ML-r2SCAN shifted to the HSE06 gap predicts that monoclinic YWN3 [#15] has a refractive index at 589 nm of 2.70.
ML-DFT (r2SCAN) gives monoclinic MgAgRuGa [#6] a reflectance (633 nm) of 51.6 %.